Estimates for ideal, clean interfaces

When a Nb2Se3(10-1)/CuInS2(110) junction is calculated with ML-r2SCAN+rVV10 (remark: this method failed a lab check: work of separation), the work of separation is 0.4 J/m².
We ran ML-r2SCAN+rVV10 on P63/mmc V2AlC(0001) on I4/mcm CuAl2(110) and found that its work of separation is 4.7 J/m².
When a Pt(001)/ReO3(110) (rhenium trioxide type) stack is calculated with ML-r2SCAN+rVV10 (remark: this method has passed no lab check, and failed one on pairs that react), the work of separation is 0.8 J/m².
We ran ML-r2SCAN+rVV10 on an Ir(111)/CuAu3(111) junction and found that its work of separation is 3.3 J/m².
We ran ML-r2SCAN+rVV10 on P6/mmm LaZn5(0001) on Fm-3m Al(100) and found that its work of separation is 2.3 J/m².
When a NdCd(100)/Cu15Si4(110) junction is calculated with ML-r2SCAN+rVV10, the work of separation is 2.9 J/m².
We ran ML-r2SCAN+rVV10 on a Ta2AlC(0001)/CdTe(111)B junction (remark: this method failed a lab check: work of separation) and found that its work of separation is 2.6 J/m².
When a ScSi(010)/Hf2N2S(0001) junction is calculated with ML-r2SCAN+rVV10 (remark: this method failed a lab check: work of separation), the work of separation is 1.6 J/m².
When Fm-3m LaTe(100) on Im-3m Li(110) is calculated with ML-r2SCAN+rVV10, the work of separation is 0.7 J/m².
When Cmcm YGe(001) on P-421c Pd4Se(100) is calculated with ML-r2SCAN+rVV10, the work of separation is 3.6 J/m².
We ran ML-r2SCAN+rVV10 on a VP(10-10)/FePt(100) junction and found that its work of separation is 3.4 J/m².
When a Ta5Ge3(110)/Al(100) junction is calculated with ML-r2SCAN+rVV10, the work of separation is 3.4 J/m².
We ran ML-r2SCAN+rVV10 on a Ti(10-11)/NiB(010) junction and found that its work of separation is 4.3 J/m².
We ran ML-r2SCAN+rVV10 on a Hf2Si(001)/Ag(100) junction and found that its work of separation is 3.3 J/m².
We ran ML-r2SCAN+rVV10 on an AcH2(110)/TiS2(0001) junction (remark: this method failed a lab check: work of separation) and found that its work of separation is 1.8 J/m².
We ran ML-r2SCAN+rVV10 on a Ga(001)/Ag(111) junction and found that its work of separation is 1.6 J/m².
We ran ML-r2SCAN+rVV10 on Fm-3m CaF2(111) on R-3m NaInS2(10-11) and found that its work of separation is 0.4 J/m².
When Cmcm ScGe(010) on R-3c Ni3C(10-14) is calculated with ML-r2SCAN+rVV10, the work of separation is 3.6 J/m².
We ran ML-r2SCAN+rVV10 on an Al3Sc(111)/Ni2B(101) (CuAl2 type) stack (remark: this method has passed no lab check, and failed one on pairs that react) and found that its work of separation is 3.8 J/m².
When a Mo2N(001)/Ho(0001) junction is calculated with ML-r2SCAN+rVV10, the work of separation is 3.5 J/m².
When a VIr3(110)/Mo3Ge(100) junction is calculated with ML-r2SCAN+rVV10, the work of separation is 5.5 J/m².
We ran ML-r2SCAN+rVV10 on a TiW(100) [bcc (100)]/Hg3S2Cl2(100) junction (remark: this method failed a lab check: work of separation) and found that its work of separation is 3.7 J/m².
When a Ru7B3(10-10)/KLaO2(0001) junction is calculated with ML-r2SCAN+rVV10 (remark: this method failed a lab check: work of separation), the work of separation is 0.7 J/m².
When a Sr2Ta2O7(010)/RbGeI3(100) junction is calculated with ML-r2SCAN+rVV10, the work of separation is 0.3 J/m².
We ran ML-r2SCAN+rVV10 on a FeCo(110)/ZnIn2Se4(100) junction (remark: this method failed a lab check: work of separation) and found that its work of separation is 1.5 J/m².
When a Ba2HfS4(001)/TiO2(110) (P42/mnm) junction is calculated with ML-r2SCAN+rVV10, the work of separation is 0.6 J/m².
When an AuZn(110)/AlF3(01-12) junction is calculated with ML-r2SCAN+rVV10 (remark: this method failed a lab check: work of separation), the work of separation is 0.4 J/m².
We ran ML-r2SCAN+rVV10 on a TiW(110) [bcc (110)]/Co2FeAl(110) junction and found that its work of separation is 5.1 J/m².
When a Ta2Ni(211)/TiRu(100) junction is calculated with ML-r2SCAN+rVV10, the work of separation is 5.2 J/m².
When a ZrMo2(100)/VRh3(100) junction is calculated with ML-r2SCAN+rVV10, the work of separation is 5.2 J/m².
We ran ML-r2SCAN+rVV10 on Pm-3m Sc3InN(110) on P2/c YTaO4(11-1) (remark: this method failed a lab check: work of separation) and found that its work of separation is 1.7 J/m².
We ran ML-r2SCAN+rVV10 on a Hf(0001)/β-Co(100) junction and found that its work of separation is 4.8 J/m².